Machine-learning estimates, not calculations

Calculations on Fd-3m Pd13Te3(100) on Fm-3m LaBi(100) with ML-estimated r²SCAN+rVV10 yield a work per unit area to separate the interface into two free surfaces of 2.25 J/m^2.